These calculated values have been blurred a little, so none is exact

We ran approximate HSE06 on one Zr atom in place of a host Al atom adjacent to the Sc_Al substitutional defect in wurtzite AlN and found that its binding energy evaluated at the valence band's top is -0.11 eV.

When Sn at a C site beside Si in place of one C atom in diamond is calculated with approximate HSE06, the defect-pair binding energy for Si_C(0) + Sn_C(0) → Si_C–Sn_C(0) is -3.3 eV.

When an empty O lattice site with Sc at a site normally held by Hf as its nearest neighbour in ferroelectric orthorhombic HfO2 is calculated with approximate HSE06, the pair binding energy at total charge 0 is 0.14 eV.

We ran approximate HSE06 on the nearest-neighbour configuration of the Ge-on-Si substitution and Mg occupying one Si site in 4H-SiC (P63mc) and found that its Fermi-level-dependent binding energy at the valence band's top is -0.25 eV.

When the V_B-V_N pair in h-BN (P63/mmc) is calculated with approximate HSE06 (remark: v_B can rearrange into a lower defect), the neutral-state association energy is 6.34 eV.

We ran approximate HSE06 on a nearest-neighbor pair of a Ta_Sn substitution and N substituting for O in rutile SnO2 (P42/mnm) (remark: N_O–Ta_Sn(+6) may not be converged; the host may rearrange around N_O–Ta_Sn(+6); N_O(+5) can rearrange into a lower defect; N_O(+5) may not be converged; the host may rearrange around N_O(+5)) and found that its binding energy for E_F pinned at the valence band's top is -0.45 eV.

When Sr on La's site next to Y on La's site in A-La2O3 is calculated with approximate HSE06, the binding energy (positive if they attract) (between neutral defects) is -0.52 eV.

We ran approximate HSE06 on the Zr vacancy as a nearest neighbour of one Ta atom in place of a host Hf atom in Hf0.5Zr0.5O2 in hafnia's polar orthorhombic form, with Hf and Zr in alternate (001) planes (remark: Ta_Hf–v_Zr(+1) can rearrange into a lower defect; the host may rearrange around Ta_Hf–v_Zr(+1); Ta_Hf–v_Zr can rearrange into a lower defect; v_Zr(0) can rearrange into a lower defect; the host may rearrange around v_Zr(0); v_Zr can rearrange into a lower defect) and found that its fixed-charge binding energy for Ta_Hf(+1) + v_Zr(0) → Ta_Hf–v_Zr(+1) is 0.58 eV.

We ran approximate HSE06 on Cu occupying one Zn site and substitutional Al on the Zn site side by side in wurtzite ZnO (P63mc) and found that its equilibrium binding energy at mid-gap is -0.06 eV.

We ran approximate HSE06 on the 1NN complex of the S_O substitutional defect with S on the O sublattice in α-quartz SiO2 and found that its fixed-charge binding energy for S_O(0) + S_O(+1) → S_O–S_O(+1) is 0.3 eV.

We ran approximate HSE06 on C in place of one As atom paired with substitutional Si on the B sublattice in zinc-blende BAs and found that its binding energy (positive if they attract) (C_As(-1) + Si_B(+1) → C_As–Si_B(0)) is 2.08 eV.

When a complex of silicon substituting for yttrium and silicon on the yttrium site in bixbyite Y2O3 is calculated with approximate HSE06, the energy released by the reaction Si_Y(+1) + Si_Y(+2) → Si_Y–Si_Y(+3) is 0.62 eV.

We ran approximate HSE06 on As on Te's site next to P on Te's site in zinc-blende CdTe and found that its charge-neutral pair binding energy is 0.13 eV.

We ran approximate HSE06 on substitutional P on the Si site as a nearest neighbour of a single Ge atom replacing Si in c-Si and found that its binding energy evaluated at the valence band's top is -0.07 eV.

We ran approximate HSE06 on Ga replacing an As atom paired with substitutional Se on the As sublattice in zinc-blende GaAs and found that its binding energy associated with Ga_As(0) + Se_As(+1) → Ga_As–Se_As(+1) is -0.07 eV.

We ran approximate HSE06 on a complex of substitutional Na on the Ca site and O substituting for F at nearest-neighbour separation in CaF2 (Fm-3m) (remark: the host may rearrange around Na_Ca–O_F(+1); the host may rearrange around O_F(+1)) and found that its binding energy associated with Na_Ca(0) + O_F(+1) → Na_Ca–O_F(+1) is 1.83 eV.